Estimated by a model fitted to DFT

Crystal	Method	Ideal work of separation [J m-2]
tetragonal W5Si3 (110) deposited on tetragonal TiAl (101)	ML-predicted r2SCAN+rVV10	4.08
cuprite Cu2O (110) deposited on L-Mg2NF (001)	ML-predicted r2SCAN+rVV10	1.79